Machine-learning estimates, not calculations

Q: What does ML-r2SCAN+rVV10 give for P42/mnm Ti2N(110) on P42/nmc ZrO2(101) (remark: this method failed a lab check: work of separation)?
A: The work of separation is 2.4 J/m².

Q: What does ML-r2SCAN+rVV10 give for P-3m1 NiTe2(0001) on R-3 Pd20Te7(11-20)?
A: The work of separation is 1.3 J/m².

Q: What does ML-r2SCAN+rVV10 give for P63/mmc WB2(10-12) on top of Pmc21 ScAlN2(100) [wurtzite (11-20)] (remark: this method failed a lab check: work of separation)?
A: The work of separation is 2.2 J/m².

Task: estimate the ML-r2SCAN+rVV10 result for P4/mbm V3B2(110) on top of Cmc21 Bi2SiO5(100) (remark: this method failed a lab check: work of separation).
Answer: work of separation 4.8 J/m²